Learned estimates of DFT results for materials that may not exist (not calculations)

compound & method & remark & estimated E$_{Tauc}$ [eV] \\
\hline
melt-quenched amorphous Ti$_{45}$P$_{17}$S$_{38}$ & ML-r²SCAN with HSE06's shift & a learned potential made the glass; this method failed a lab check & 2.45 \\
melt-quenched amorphous Ti$_{0.5}$Al$_{0.5}$O$_{0.734}$N$_{0.677}$ & ML-r²SCAN with HSE06's shift & a learned potential made the glass; this method failed a lab check & 3.25 \\
amorphous Si21S55Se24 & ML-r²SCAN with HSE06's shift & a learned potential made the glass; this method failed a lab check & 2.29 \\
melt-quenched amorphous Ga$_{4}$Se$_{83}$S$_{13}$ & ML-r²SCAN with HSE06's shift & a learned potential made the glass; this method failed a lab check & 1.47 \\
melt-quenched amorphous Si$_{0.94}$Al$_{0.06}$O$_{0.067}$N$_{1.269}$ & ML-r²SCAN with HSE06's shift & a learned potential made the glass; this method failed a lab check & 4.58 \\
amorphous Nb77Ge23 oxide & ML-r²SCAN with HSE06's shift & a learned potential made the glass; this method failed a lab check & 4.30 \\
melt-quenched amorphous (In$_{2}$O$_{3}$)$_{0.575}$(ZnO)$_{0.283}$(WO$_{3}$)$_{0.142}$ & ML-r²SCAN with HSE06's shift & a learned potential made the glass; this method failed a lab check & 2.62 \\
melt-quenched amorphous (ZrO$_{2}$)$_{0.726}$(La$_{2}$O$_{3}$)$_{0.14}$(Al$_{2}$O$_{3}$)$_{0.134}$ & ML-r²SCAN with HSE06's shift & a learned potential made the glass; this method failed a lab check & 5.31 \\
amorphous As38Ag11S51 & ML-r²SCAN with HSE06's shift & a learned potential made the glass; this method failed a lab check & 1.54 \\
melt-quenched amorphous Si$_{0.42}$Y$_{0.4}$Al$_{0.18}$O$_{1.244}$N$_{0.311}$ & ML-r²SCAN with HSE06's shift & a learned potential made the glass; this method failed a lab check & 4.95 \\
melt-quenched amorphous (HfO$_{2}$)$_{0.824}$(Al$_{2}$O$_{3}$)$_{0.118}$(Ta$_{2}$O$_{5}$)$_{0.059}$ & ML-r²SCAN with HSE06's shift & a learned potential made the glass; this method failed a lab check & 5.15 \\
melt-quenched amorphous Ge$_{14}$Si$_{38}$S$_{48}$ & ML-r²SCAN with HSE06's shift & a learned potential made the glass; this method failed a lab check & 1.77 \\
a-W$_{79}$As$_{8}$Sb$_{5}$B$_{8}$ & ML-r²SCAN with HSE06's shift & a learned potential made the glass; this method failed a lab check & 2.79 \\
melt-quenched amorphous Si$_{0.73}$Ba$_{0.17}$Al$_{0.1}$O$_{1.104}$N$_{0.451}$ & ML-r²SCAN with HSE06's shift & a learned potential made the glass; this method failed a lab check & 5.25 \\
amorphous Bi80Mo20 oxide & ML-r²SCAN with HSE06's shift & a learned potential made the glass; this method failed a lab check & 3.28 \\
melt-quenched amorphous Al$_{13}$Ge$_{11}$Sb$_{10}$Te$_{66}$ & ML-r²SCAN with HSE06's shift & a learned potential made the glass; this method failed a lab check & 0.71 \\